This document contains no calculations or measurements, only machine-learned estimates of what each named method would give. Some random noise has been added.

Note on a complex of a substitutional vanadium atom and a substitutional W atom in diamond cubic Si (#227): binding energy of the complex (positive if bound) for neutral defects with ML-HSE06 is about 2.30 eV.
For a system consisting of the Ag(111)/OsO₂(101) stack with N at a dose of 7.2e14 cm^-2 between the layers (remark: this method has passed no lab check, and failed one on pairs that react), the ML-r²SCAN+rVV10 relaxed adhesion energy (work per area to split the interface, minimized over which surface keeps the impurity) is 0.87 J m⁻².
Here the energy of segregation (dopant at the optimal interface site minus dopant in the semiconductor) for the Ta_i defect placed at the Ni₂Si-on-Ge(111) interface (remark: an idealized interface) is given by ML-r2SCAN as -2.2 eV.
The Eb (positive means attraction) for neutral pair from neutral constituents for a Pd–W defect pair (Pd_N–W_Si) in sinoite (disilicon dinitride oxide), according to ML-HSE06, is 1.4 eV.
